Crystal & Symmetry & System & Method & Energy separation between the deepest defect level and the nearest band edge [eV] \\
\hline
CaHfO3 & Pm-3m & Al on Hf's site & ML-r²SCAN, against HSE06's band edges & 0.91 \\